Machine-learning estimates for materials that may not exist (not calculations).

Q: What does ML-HSE06 give for MgZnMoO$_5$ (I$\bar{4}$)?
A: The estimated direct band gap is 4.15 eV.

Task: estimate the ML-r²SCAN result for FeRuBeAl (F$\bar{4}$3m).
Answer: solar-weighted absorptance of an optically thick sample 39.0 %

Q: What does ML-r2SCAN+rVV10 give for Ba$_2$MgAg$_3$Bi$_4$ (P$\bar{4}$m2)?
A: The solar-weighted absorptance of an optically thick sample is 51.6 %.

Task: estimate the ML-r²SCAN result for Au2(SO4)3 (R-3).
Answer: estimated slope of E$_g$ versus the natural logarithm of volume -1.27 eV

Q: What does ML-r²SCAN give for Ni21AlSi20 (Pm-3m)?
A: The ε″ (interband, 0.5 eV) is 69.

Q: What does ML-r2SCAN+rVV10 with HSE06 band edges give for a F$_{\mathrm{Se}}$ center in Cd$_2$InCuB$_2$Se$_8$ (I$\bar{4}$2m) (under the most favorable growth conditions for the defect) (remark: further charges may be stable)?
A: The formation energy at the VBM for charge state 0 is 1.64 eV.

Q: What does ML-r²SCAN give for Co$_4$NiPt$_3$ (Immm)?
A: The real part of the relative permittivity at 633 nm is -11.3.

Q: What does ML-HSE06 with spin–orbit coupling give for the Ga$_{0.375}$In$_{0.625}$As/Ga$_{0.9375}$In$_{0.0625}$As heterojunction (substrate: GaAs(110))?
A: The estimated bandgap of In$_{0.625}$Ga$_{0.375}$As is 0.60 eV.